Approximate values from a learned model for possibly hypothetical materials (not simulated directly):

compound; symmetry; case; theory; remark; result
glassy SiO2-Sc2O3-Al2O3 (molar ratio 90.7:6.6:2.7); -; -; ML-r²SCAN; a learned potential made the glass; estimated energy gap including band tails 4.63 eV
Na2MgLa2CdTe2O12; P1; -; ML-HSE06; -; estimated bandgap 4.33 eV
CaB2O4; Pccn; (010) surface, from the bulk band edges; ML-HSE06; -; ionization energy 7.63 eV
Y27SiB53; P-6m2; -; ML-r²SCAN; -; elastic shear modulus 139 GPa